- PbIn2PaCl8 [P2/m, #10]: ML-HSE06 predicted band gap 2.77 eV
- La3VO6 [R-3]: ML-HSE06 predicted band gap 2.88 eV
- Sb8H10CaCl2N4 [C2, #5]: ML-HSE06 predicted band gap 1.51 eV
- BaRaScAgS11 [P-1, #2]: ML-HSE06 predicted band gap 1.92 eV